Compound & Symmetry & System & Functional & Remark & (-1/0) level relative to the valence band maximum [eV] \\
\hline
BaSn2O3 & C2/c & substitutional Mn impurity at the Sn site (Mn_Sn) & ML-r²SCAN with HSE06 band edges & further charges may be stable & 1.52 \\
K2Rb4Zr3Se9 & P21/m & vacancy on the Rb sublattice (V_Rb) & ML-HSE06 hybrid DFT & further charges may be stable & 0.32 \\
Mg2Hg2Te3Se & C2 & substitutional N impurity at the Se site (N_Se) & ML-r²SCAN+rVV10 with HSE06 band edges & further charges may be stable & 0.08 \\
Be2Sn2As3P & C2 & substitutional In impurity at the Sn site (In_Sn) & ML-r²SCAN with HSE06 band edges & further charges may be stable & 0.01 \\
Zn2SnSe4 & I-4 & substitutional Mg impurity at the Zn site (Mg_Zn) & ML-HSE06 hybrid DFT & further charges may be stable & 2.21 \\
zirconium(IV) oxide (ZrO2) & Pca21 & substitutional Al impurity at the Zr site (Al_Zr) & ML-r2SCAN meta-GGA & further charges may be stable & 1.03 \\
CsSnSb & P63mc & vacancy on the Sb sublattice (V_Sb) & ML-HSE06 hybrid DFT & further charges may be stable & 0.26 \\
clinobarylite (BaBe2Si2O7) & - & substitutional La impurity at the Ba site (La_Ba) & ML-r²SCAN with HSE06 band edges & further charges may be stable & 6.86 \\